Surrogate-model predictions

{"formula": "sinoite (Si₂N₂O)", "case": "pair made of beryllium at the silicon position and the hydrogen interstitial", "xc": "ML-predicted HSE06", "binding energy (positive if they attract) (Fermi level at the valence band's top) [eV]": 0.87}
{"formula": "α-quartz SiO₂", "sg": "P3₂21, No. 154", "case": "pair made of lithium at the silicon position and phosphorus at the silicon position", "xc": "ML-predicted HSE06", "binding energy (positive if they attract) (Li_Si(+1) + P_Si(+1) → Li_Si–P_Si(+2)) [eV]": 0.08}